Estimated by a model fitted to DFT

| Formula | Symmetry | System | Method | Remark | Result |
|---|---|---|---|---|---|
| monoclinic HfO2 | - | F on O's site next to I on O's site | estimated HSE06 | shallow levels aren't counted | position of the +8/+6 level above the VBM 0.13 eV |
| 4H-SiC | P63mc | In on C's site next to vanadium (V, which isn't a vacancy) on Si's site | surrogate HSE06 hybrid DFT | shallow levels aren't counted | charge-state transition level (+1/+2) referenced to the VBM 0.59 eV |